Neural-network predictions (not simulated directly)

When a-GeNbOx (Ge:Nb = 71:29) is calculated with ML-r2SCAN with HSE06's shift (remark: a learned potential made the glass; this method failed a lab check), the predicted Tauc gap is 4.79 eV.
When amorphous Si21Nb79 is calculated with ML-r2SCAN with HSE06's shift (remark: a learned potential made the glass; this method failed a lab check), the predicted Tauc gap is 2.91 eV.
When a-Ge–P–Te–Se (15 at.% Ge, 10 at.% P, 12 at.% Te and 63 at.% Se) is calculated with ML-r2SCAN with HSE06's shift (remark: a learned potential made the glass; this method failed a lab check), the predicted Tauc gap is 1.40 eV.
We ran ML-r2SCAN with HSE06's shift on a-TaZrHfOx (Ta:Zr:Hf = 64:24:12) (remark: a learned potential made the glass; this method failed a lab check) and found that its predicted Tauc gap is 4.75 eV.
When a-In–S (18 at.% In and 82 at.% S) is calculated with ML-r2SCAN with HSE06's shift (remark: a learned potential made the glass; this method failed a lab check), the predicted Tauc gap is 1.94 eV.
We ran ML-r2SCAN with HSE06's shift on amorphous Ge55Si24Y21 oxide (remark: a learned potential made the glass; this method failed a lab check) and found that its predicted Tauc gap is 5.06 eV.
When amorphous Si65B35 oxynitride with 14% N is calculated with ML-r2SCAN with HSE06's shift (remark: a learned potential made the glass; this method failed a lab check), the predicted Tauc gap is 6.07 eV.
When a-YSiHfZrOx (Y:Si:Hf:Zr = 43:19:19:19) is calculated with ML-r2SCAN with HSE06's shift (remark: a learned potential made the glass; this method failed a lab check), the predicted Tauc gap is 5.53 eV.
We ran ML-r2SCAN with HSE06's shift on a-BSiOx (B:Si = 75:25) (remark: a learned potential made the glass; this method failed a lab check) and found that its predicted Tauc gap is 8.05 eV.
We ran ML-r2SCAN with HSE06's shift on amorphous titanium zirconium oxide (Ti0.59Zr0.41O2) (remark: a learned potential made the glass; this method failed a lab check) and found that its predicted Tauc gap is 4.16 eV.
When a-Al-Hf-Y-O-N (cation ratio Al:Hf:Y = 58:29:13, N/(N+O) = 0.46) is calculated with ML-r2SCAN with HSE06's shift (remark: a learned potential made the glass; this method failed a lab check), the predicted Tauc gap is 3.89 eV.
When amorphous silicon zinc aluminum oxide (Zn/(Si+Zn+Al) = 0.12, Al/(Si+Zn+Al) = 0.08) is calculated with ML-r2SCAN with HSE06's shift (remark: a learned potential made the glass; this method failed a lab check), the predicted Tauc gap is 5.71 eV.
When amorphous silicon sodium oxide (Na/(Si+Na) = 0.03) is calculated with ML-r2SCAN with HSE06's shift (remark: a learned potential made the glass; this method failed a lab check), the predicted Tauc gap is 7.87 eV.
When a-SiBSrOx (Si:B:Sr = 48:44:8) is calculated with ML-r2SCAN with HSE06's shift (remark: a learned potential made the glass; this method failed a lab check), the predicted Tauc gap is 7.37 eV.
When amorphous Fe73Bi22Ti5 oxide is calculated with ML-r2SCAN with HSE06's shift (remark: a learned potential made the glass; this method failed a lab check), the predicted Tauc gap is 3.61 eV.
We ran ML-r2SCAN with HSE06's shift on a-B-W-O-N (cation ratio B:W = 60:40, N/(N+O) = 0.38) (remark: a learned potential made the glass; this method failed a lab check) and found that its predicted Tauc gap is 3.40 eV.